Estimated by a model fitted to DFT

At the estimated HSE06 level, Lu on Hf's site next to interstitial O in baddeleyite-type HfO2 shows an energy lowering upon pairing, Lu_Hf(-1) + O_i(0) → Lu_Hf–O_i(-1) of 0.3 eV.
At the ML-predicted HSE06 level, Sr on the Zr site paired with a W atom occupying a Zr site in monoclinic ZrO2 [P21/c] (remark: shallow levels aren't counted) shows a E(-2/-3) − E_VBM of 5.2 eV.
At the surrogate HSE06 level, one Ba atom in place of a host In atom with the W_In substitutional defect as its nearest neighbour in bixbyite In2O3 shows a complex binding energy for total charge +2 of 1.31 eV.
At the surrogate HSE06 level, the Al_Hf-Cu_i complex in HfZrO4 [Pc] (an ordered alloy) shows a charge-neutral pair binding energy of 4.84 eV.
At the ML-estimated HSE06 level, the As_O-F_i pair in alpha-BeO (remark: shallow levels aren't counted) shows a CBM-referenced depth of ε(-2/-4) of 0.47 eV.
According to surrogate HSE06, P at a site normally held by Ga and one O atom in an interstitial position on neighbouring sites in β-Ga2O3 [C2/m] has a E_B (neutral) of 3.21 eV.
At the ML-predicted HSE06 level, the Cu_i defect and an extra Cr atom between lattice sites side by side in c-Si shows an energy gain upon Cr_i(+1) + Cu_i(+1) → Cr_i–Cu_i(+2) of -0.09 eV.
At the ML-r2SCAN level, Ba_C + V_C complex with charge +2 in 3C-SiC shows a kinetic barrier to long-range diffusion of 5.81 eV.
At the ML-predicted r2SCAN level, interstitial Mn atoms in charge state +2 in rhombohedral LaAlO3 shows a rate-limiting migration barrier of 1.49 eV.
According to estimated r2SCAN, the +1 state of mobile interstitial F in GaAs (zinc-blende) has a kinetic barrier to long-range diffusion of 1.3 eV.
At the estimated HSE06 level, the La_Al-Sr_Al complex in wurtzite AlN [P63mc] (remark: shallow levels aren't counted) shows a 0/-1 ionization level above the VBM of 1.37 eV.
At the surrogate HSE06 level, the Cl_C-Ge_C complex in cubic diamond (C) (remark: shallow levels aren't counted) shows a ε(0/-1) measured down from the conduction band edge of 1.19 eV.
According to surrogate HSE06, N at an O site paired with an extra, interstitial Li atom in alpha-SnO [P4/nmm] has a binding energy (Fermi level at mid-gap) of 0.45 eV.
At the ML-predicted HSE06 level, a nearest-neighbor pair of a potassium atom at an interstitial site and a C_Al substitution in θ-Al2O3 shows a complex binding energy for total charge -1 of 2.39 eV.
At the ML-HSE06 level, Be on Zn's site next to S on O's site in wurtzite ZnO (remark: shallow levels aren't counted) shows a thermodynamic charge transition level (+2/+1) from the valence band of 0.21 eV.
At the estimated HSE06 level, Be on Si's site next to interstitial F in alpha-quartz SiO2 [P3221] shows a binding energy (attraction positive) for Be_Si(0) + F_i(0) → Be_Si–F_i(0) of 1.95 eV.